Approximate values from a learned model for possibly hypothetical materials (not first-principles results)

When C20H28MgNa2O26 (space group C2/m) is calculated with ML-r2SCAN+rVV10, the bulk elastic modulus is 26 GPa.

When the Sr3Sn2Se5 (0 0 1) surface (space group P1) (from the bulk band edges) is calculated with ML-HSE06 hybrid DFT, the ionization energy is 4.5 eV.